Estimates for ideal, clean interfaces

Compound & Functional & Remark & Work of separation [J/m²] \\
\hline
zinc-blende AlSb(111)B/chalcopyrite-type CuPN2(100) junction & ML-r2SCAN+rVV10 & - & 1.99 \\
P42/mnm IrO2(110) on R-3m LaCuO2(01-12) & ML-r2SCAN+rVV10 & this method failed a lab check: work of separation & 2.19 \\
P63/mmc Ru2B3(10-10) on Cmcm LaRh(010) & ML-r2SCAN+rVV10 & - & 2.96 \\
L10 NbIr(100)/trigonal TiSe2(0001) junction & ML-r2SCAN+rVV10 & - & 2.26 \\
β-Mo2N(001)/hexagonal CdSe(10-10) junction & ML-r2SCAN+rVV10 & this method failed a lab check: work of separation & 1.6 \\
I-42m Cu2ZnGeSe4(101) on I-42d ZnGeAs2(101) & ML-r2SCAN+rVV10 & - & 0.9 \\
hexagonal WC(11-20)/rhombohedral NiS(11-20) junction & ML-r2SCAN+rVV10 & - & 2.8 \\
hexagonal SrPd5(10-10)/hexagonal ScB2(0001) junction & ML-r2SCAN+rVV10 & - & 4.56 \\
Fm-3m PbSe(111) on Fm-3m KCl(100) & ML-r2SCAN+rVV10 & - & 0.19 \\
tetragonal CuInSe2(110)/fluorite ThO2(110) junction & ML-r2SCAN+rVV10 & - & 1.06 \\
fcc Pt(100)/tetragonal CoGa3(100) junction & ML-r2SCAN+rVV10 & - & 4.44 \\
cubic Ir(100)/trigonal MgI2(0001) junction & ML-r2SCAN+rVV10 & this method failed a lab check: work of separation & 0.46 \\
cuprite Cu2O(110)/cubic GaSb(110) junction & ML-r2SCAN+rVV10 & - & 1.04 \\
tetragonal VNi3(101)/cubic LaCd(110) junction & ML-r2SCAN+rVV10 & - & 3.52 \\
orthorhombic Ta3N5(001)/trigonal ZrSe2(0001) junction & ML-r2SCAN+rVV10 & - & 0.56 \\
Sr(111) coating on WB(112) & ML-r2SCAN+rVV10 & this method has passed no lab check, and failed one on pairs that react & 2.17 \\